At the ML-r²SCAN+rVV10 level, cubic PbTe(100) deposited on orthorhombic Ta₃N₅(001) (remark: this method failed a lab check) shows a work of separation per unit area of 0.75 J/m².
According to ML-r²SCAN+rVV10, R-3m RbLaS2(0001) on P6322 BaGa2O4(0001) (remark: this method failed a lab check) has a work of separation per unit area of 0.66 J/m².
According to ML-r²SCAN+rVV10, α2-Ti₃Al(101̄0) deposited on cubic SrS(100) (remark: this method failed a lab check) has a work of separation per unit area of 1.19 J/m².
According to ML-r²SCAN+rVV10, cubic LaRu₂(111) deposited on cubic Fe(110) (remark: this method failed a lab check) has a work of separation per unit area of 3.07 J/m².
According to ML-r²SCAN+rVV10, monoclinic MoO₂(010) deposited on cubic Mg₂Sn(111) (remark: this method failed a lab check) has a work of separation per unit area of 1.21 J/m².
At the ML-r²SCAN+rVV10 level, orthorhombic HfGeTe₄(010) deposited on tetragonal AlInP₂(001) [zincblende (100)] (remark: this method failed a lab check) shows a work of separation per unit area of 0.37 J/m².
According to ML-r²SCAN+rVV10, L12 NbIr₃(110) deposited on cubic SiGe(110) (remark: this method failed a lab check) has a work of separation per unit area of 4.70 J/m².
According to ML-r²SCAN+rVV10, orthorhombic MoP₂(010) deposited on cubic C(110), coincidence cell 2 (remark: this method failed a lab check) has a work of separation per unit area of 2.78 J/m².
At the ML-r²SCAN+rVV10 level, fcc Al(110) deposited on ZrSi2-type HfGe₂(010) (remark: this method failed a lab check) shows a work of separation per unit area of 2.41 J/m².
At the ML-r²SCAN+rVV10 level, tetragonal CuAl₂(211) deposited on rock-salt LiF(100) (remark: this method failed a lab check) shows a work of separation per unit area of 0.28 J/m².
According to ML-r²SCAN+rVV10, monoclinic Ga₄GeO₈(201̄) deposited on cubic InP(110) (remark: this method failed a lab check) has a work of separation per unit area of 0.61 J/m².
According to ML-r²SCAN+rVV10, α-SrTa₂O₆(100) deposited on hexagonal SrAgP(101̄0) (remark: this method failed a lab check) has a work of separation per unit area of 0.70 J/m².
At the ML-r²SCAN+rVV10 level, cubic GaN(110) deposited on cubic CdSe(110) (remark: this method failed a lab check) shows a work of separation per unit area of 0.81 J/m².
According to ML-r²SCAN+rVV10, cubic K₂PtCl₆(111) deposited on hexagonal MoS₂(0001) (remark: this method failed a lab check) has a work of separation per unit area of 0.27 J/m².
At the ML-r²SCAN+rVV10 level, P4/nmm BaHfN2(001) on Pnma Sr2Sn(100), fit 2 (remark: this method failed a lab check) shows a work of separation per unit area of 0.88 J/m².
At the ML-r²SCAN+rVV10 level, Fm-3m Ar(100) on P4/nmm NaMgAs(001) (remark: this method failed a lab check) shows a work of separation per unit area of 0.12 J/m².
According to ML-r²SCAN+rVV10, tetragonal Nb₅Se₄(100) deposited on monoclinic NbAs₂(201̄) (remark: this method failed a lab check) has a work of separation per unit area of 0.90 J/m².
According to ML-r²SCAN+rVV10, fcc Ag(111) deposited on tetragonal Pt₃Ge(101) (remark: this method failed a lab check) has a work of separation per unit area of 2.57 J/m².
At the ML-r²SCAN+rVV10 level, Im-3m Na(100) on P2/c InNbO4(010) (remark: this method failed a lab check) shows a work of separation per unit area of 1.12 J/m².
According to ML-r²SCAN+rVV10, cubic NaCl(100) deposited on tetragonal La₂O₂Te(103) (remark: this method failed a lab check) has a work of separation per unit area of 0.54 J/m².
According to ML-r²SCAN+rVV10, C2/m In2Ge2O7(110) on I4/m Ti5Se4(110) (remark: this method failed a lab check) has a work of separation per unit area of 1.36 J/m².
According to ML-r²SCAN+rVV10, cubic YB₆(110) deposited on β-ZrMo₂O₈(201̄) (remark: this method failed a lab check) has a work of separation per unit area of 1.96 J/m².
At the ML-r²SCAN+rVV10 level, cubic ZrB₁₂(100) deposited on tetragonal TiAl(101), coincidence cell 3 (remark: this method failed a lab check) shows a work of separation per unit area of 4.42 J/m².
According to ML-r²SCAN+rVV10, cubic AgBr(110) deposited on rhombohedral GeTe(112̄0), coincidence cell 2 (remark: this method failed a lab check) has a work of separation per unit area of 0.63 J/m².
At the ML-r²SCAN+rVV10 level, cubic CaS(100) deposited on ferroelectric orthorhombic HfO₂(100) (remark: this method failed a lab check) shows a work of separation per unit area of 1.01 J/m².
At the ML-r²SCAN+rVV10 level, zircon-type ZrSiO₄(110) deposited on trigonal Ag₂BaS₂(0001) (remark: this method failed a lab check) shows a work of separation per unit area of 0.39 J/m².
According to ML-r²SCAN+rVV10, 1T-PdTe₂(0001) deposited on hexagonal InN(101̄0) (remark: this method failed a lab check) has a work of separation per unit area of 1.16 J/m².
At the ML-r²SCAN+rVV10 level, P6/mmm LaCu2(10-10) on Pmn21 Cu2MgSiS4(010) (remark: this method failed a lab check) shows a work of separation per unit area of 1.53 J/m².
At the ML-r²SCAN+rVV10 level, cubic V₃Sn(100) deposited on cubic ScPt₃(100) (remark: this method failed a lab check) shows a work of separation per unit area of 4.76 J/m².
At the ML-r²SCAN+rVV10 level, rhombohedral Ba₃Nb₂O₈(0001) deposited on cubic Na₂S(111) (remark: this method failed a lab check) shows a work of separation per unit area of 0.68 J/m².
According to ML-r²SCAN+rVV10, cubic AlAs(100) deposited on CsCl-type YbIn(100), coincidence cell 3 (remark: this method failed a lab check) has a work of separation per unit area of 2.33 J/m².
According to ML-r²SCAN+rVV10, β-Mo₂N(001) deposited on TiSi₂(111) (Fddd) (remark: this method failed a lab check) has a work of separation per unit area of 2.77 J/m².